Estimates, from a fitted model

# ML-estimated bulk modulus [GPa]; ML-estimated formation enthalpy [eV/atom]; ML-estimated volume per atom [Å³]; ML-estimated highest optical phonon frequency [meV]; ML-estimated Debye temperature [K]
FePRu (P-62m, no. 189) = 219 -0.49 11.94 53.8 440
Ba3Mn2S7Si = 45.6 -1.73 25.2 64.9 250
BiEuV = 41.3 -0.57 27.0 26.1 170
Y0.92Ce0.08 = 40.1 -0.07 33.2 19.3 220
Li2Ca(SiO3)2 = 85 -3.08 11.22 131 640
Hf0.99Zr0.01C0.97 = 243 -1.09 12.78 60.9 570
Li10N3Br0.8Cl0.2 = 42.1 -0.65 13.07 88.6 530
NNb3 = 234 -0.68 14.59 74.4 400
TlBi0.75As0.25S2 = 28.6 -0.34 26.6 38.5 160
CuGa0.89Cr0.11O2 = 179 -1.61 11.25 92.8 460
Al9BaV2 = 81 -0.26 18.26 49.0 460
Be0.98Mg0.02F2 = 20.7 -3.57 11.40 119 440
CeNi1.29Mn0.43As2 (I4/mmm, no. 139) = 88 -0.90 17.81 33.5 270
CdNa2O2 (I4/mmm, no. 139) = 65 -1.44 14.04 58.8 380
BMn2O5 = 121 -2.15 9.76 150 550
MnNO2 = 48.0 -0.98 12.28 159 320